Compound, Symmetry, Case, Method, Remark, Result
amorphous Hf82Zr10La8 oxynitride with 50% N, -, -, ML-r2SCAN with HSE06's shift, a learned potential made the glass; this method failed a lab check, predicted optical band gap Eg from the Tauc plot 3.17 eV
MnScZrO7, Cmcm, at 300 kelvin, ML-r2SCAN meta-GGA, -, isotopically pure κph 4.2 W/m·K
monolayer SnS2 contacted by TiS2, -, -, ML-r2SCAN+rVV10, -, work of adhesion W_adh for rigid separation 0.23 J/m2
amorphous SiAlScOx (Si:Al:Sc = 60:32:8), -, -, ML-r2SCAN meta-GGA, a learned potential made the glass, predicted E_gap (incl. tail states) 4.40 eV
Ti2Be5Si3N10, C222, -, ML-r2SCAN meta-GGA, -, predicted bandgap energy 2.28 eV
Co2RaO4, Pmmn, -, ML-r2SCAN+U, -, electron effective mass m* 1.37 mₑ
SrHfO3(010) (Pnma) covered by Re(0001) (P63/mmc), -, -, ML-r2SCAN+rVV10 with HSE06 band edges, this method failed a lab check, n-type Schottky barrier height 2.24 eV
amorphous zirconium silicon oxide (Zr0.96Si0.04O2), -, -, ML-r2SCAN+rVV10, a learned potential made the glass, mass density ρm 5.41 g/cm3
barium closo-dodecaborate, P31c, -, ML-r2SCAN meta-GGA, -, electron effective mass m* 0.97 mₑ
Rh3Ru2SnMgLa6, P-4m2, -, ML-DFT (PBEsol), -, intrinsic resistivity at 300 K 63 uOhm cm
CsTiCu3BiB2Se10, P-1, "Cs on Cu's site, in the growth that favours it most", ML-r2SCAN with HSE06 band edges, further charges may be stable, formation energy for EF in the middle of the band gap 2.11 eV
"amorphous Bi–Ge–Te (21 at.% Bi, 46 at.% Ge and 33 at.% Te)", -, -, ML-r2SCAN with HSE06's shift, a learned potential made the glass; this method failed a lab check, predicted optical band gap Eg from the Tauc plot 0.41 eV
crystalline Rh3Ru/ZrO2 interface, -, -, ML-r2SCAN meta-GGA, a learned potential made the glass, work of adhesion Wad for rigid separation 1.48 J/m2
K2OsO3, P63/m, "La on K's site, in the growth that favours it most", ML-r2SCAN with HSE06 band edges, further charges may be stable, formation energy for EF in the middle of the band gap 1.94 eV
"amorphous Ge–As–Te–Se (38 at.% Ge, 39 at.% As, 17 at.% Te and 6 at.% Se)", -, -, ML-r2SCAN meta-GGA, a learned potential made the glass, zero-frequency dielectric constant 22.4
P3H30C18S5Br3O10, P-1, -, ML-r2SCAN+rVV10, -, effective mass (holes) 13.3 mₑ